- glassy hafnium zirconium strontium lanthanum oxide (Hf<sub>0.5</sub>Zr<sub>0.21</sub>Sr<sub>0.15</sub>La<sub>0.14</sub>O<sub>1.78</sub>): ML-r2SCAN+rVV10 (remark: a learned potential made the glass) energy of formation ΔE<sub>f</sub> -3.7 eV atom⁻¹
- SrHf<sub>0.5</sub>Ge<sub>0.5</sub>O<sub>3</sub>/CaSn<sub>0.75</sub>Ge<sub>0.25</sub>O<sub>3</sub> heterojunction on a (001) SrHfO<sub>3</sub> substrate: an ML model of a dielectric-dependent hybrid+SOC (remark: this method failed a lab check) conduction band offset E<sub>c</sub>(CaSn<sub>0.75</sub>Ge<sub>0.25</sub>O<sub>3</sub>) − E<sub>c</sub>(SrHf<sub>0.5</sub>Ge<sub>0.5</sub>O<sub>3</sub>) -2.7 eV
- calcium selenide (100) [Fm-3m]/iron (100) [Im-3m] interface: ML-r2SCAN+rVV10 (remark: this method failed a lab check) ideal work of separation 1.1 J/m2
- Ta2Si on GaSb(110): ML-r2SCAN with HSE06 band edges (remark: this method failed a lab check) electron Schottky barrier 0.3 eV
- Co<sub>5</sub>Nb<sub>5</sub>P<sub>6</sub>(1-10) surface [P1, triclinic]: ML-DFT (PBEsol) E<sub>vac</sub> − E<sub>F</sub> 4.3 eV
- O<sub>14</sub>S<sub>2</sub>Sr<sub>6</sub>Te(02-3) surface [P-1, triclinic], from the bulk band edges: ML-hybrid DFT (HSE06) ionization potential 5.7 eV
- Bi<sub>2</sub>CaO<sub>6</sub>Si(1-11) surface [P-1, triclinic]: ML-DFT (r2SCAN) γ<sub>surf</sub> 0.6 J/m2
- CoPt (100) [P4/mmm] on zirconia (110) [P2<sub>1</sub>/c]: ML-r2SCAN+rVV10 with HSE06 band edges (remark: this method failed a lab check) electron Schottky barrier 1.7 eV